# Approximate values from a learned model for possibly hypothetical materials (not calculations)

When the (111) surface of Cr3Al (Pm-3n) is calculated with ML-DFT (r2SCAN), the γ_surf is 2.01 J m⁻². When Ba4SnO6 (R-3c, no. 167) is calculated with ML-evGW0, the predicted VBM–CBM gap is 5.07 eV.